B2OS2 [I41md], at 300 K by ML-r2SCAN → lattice thermal conductivity κ$_l$ in the c direction 16 W/(m K)
Mo$_3$NbW$_2$ [Cmmm] by ML-r2SCAN → ε″(633 nm) 26
amorphous Ga$_{35}$Se$_{65}$ (at.%) by ML-r²SCAN+rVV10 (remark: a learned potential made the glass) → mean coordination 3
Ba$_{15}$Hg$_3$Pt$_2$Zr [P$\bar{4}$m2] by ML-r2SCAN → reflectance at a wavelength of 450 nm 43 %
Bi$_5$Cu$_3$Ni$_2$O$_{25}$Ta$_5$ [P$\bar{1}$] by ML-r2SCAN → ΔE to next VB (same spin) 0.08 eV
AlAs0.5625P0.4375/Al0.1875Ga0.8125As on GaP(001) by ML-HSE06 + spin-orbit coupling → predicted energy gap of Al$_{0.1875}$Ga$_{0.8125}$As 1.5 eV
In$_2$MnSeTe$_3$ [P1] by ML-r²SCAN+rVV10 → DOS effective mass m$_d$* of the conduction band 0.4 mₑ
Al$_2$CuPd$_6$ [Cmmm] by ML-r2SCAN → percentage of solar radiation absorbed by an opaque slab 36 %
Mg6TeSe5 [C2/m], at 300 K by ML-r²SCAN+rVV10 → upper cut-off frequency enclosing 90% of the integrated spectral thermal conductivity κ(ω) 125 cm⁻¹
Cu2ZnPoTe4 [I-42m] by ML-r²SCAN+rVV10 and r²SCAN → elastic stiffness C44 16 GPa
C$_5$H$_4$Cl$_2$O$_7$Po [P2$_1$/c] by ML-r²SCAN+rVV10 shifted to the HSE06 gap → refractive index n (λ → ∞) 1.8
ClMgO$_4$P [Pnma] by ML-r²SCAN shifted to the HSE06 gap → n$_c$(589 nm) 1.7
Ir$_3$Ni$_5$Rh$_{10}$Ti$_{18}$ [Cmmm] by ML-r2SCAN → quasi-static Q$_{LSPR}$ (−ε$_1$/ε$_2$) at 633 nm 0.0
CsInO$_8$W$_2$ [P$\bar{3}$m1] by ML-r2SCAN → Froehlich coupling parameter of the electron polaron 8
C$_7$H$_5$FN$_2$Cl [P2$_1$/c] by ML-r²SCAN+rVV10 → DOS effective mass m$_d$* of the conduction band 6 mₑ
O$_6$Sc$_3$Tl [C2/m] by ML-r²SCAN+rVV10 → hole DOS effective mass 4 mₑ
Au$_8$Cu$_{16}$Pd$_3$Si$_7$Sr$_3$ [P31m] by ML-r2SCAN → imaginary part of the interband dielectric function at 5 eV 6.0
NiAl(110) on Al-ended LiAlO2(101) (γ-LiAlO2 structure) by ML-r²SCAN+rVV10 (remark: this method failed a lab check) → contact angle 105 degrees
CuIr$_2$O$_4$ [C2] by ML-r²SCAN+U → maximum local moment m$_{max}$ 0.7 Bohr magnetons
N$_3$WY [C2/c], H interstitial defect by ML-r²SCAN with HSE06 band edges (remark: further charges may be stable) → E$_c$ − ε(+/0) 0.7 eV
amorphous Zr39Si39B22 by ML-r2SCAN (remark: a learned potential made the glass) → mean coordination 10
C7H13Cl3SnN2 [Cc] by ML-r²SCAN+rVV10 → energy difference between the first and second conduction bands 0.0 eV
Y4Al3S8 [I4/mmm] by ML-r2SCAN → Young's modulus 112 GPa
Ca$_6$P$_2$Se$_3$ [R$\bar{3}$c] by ML-r2SCAN → maximum IR mode intensity 1261 km/mol